# A fitted model's guesses for real and hypothetical materials

Within ML-r²SCAN+rVV10 with HSE06 band edges, Ga(010) on SnO2(100) (rutile structure) is found to have an n-SBH of -0.55 eV.
quartz-type GeO2 (0001) with an Ag (111) overlayer was studied in ML-r²SCAN+rVV10 with HSE06 band edges, where its n-SBH equals 0.30 eV.
monolayer arsenene on Ru(10-11) was studied in ML-r²SCAN+rVV10 with HSE06 band edges (remark: this method failed a lab check), where its n-SBH equals 0.92 eV.
Within an ML model of the study of adsorption in HSE06 (starting from r²SCAN's structures), a (001)-oriented surface of octasulfur monoxide (Pca21, no. 29) is found to have an adsorption energy E_ads of NH3 calculated with the HSE06 hybrid functional of -0.67 eV.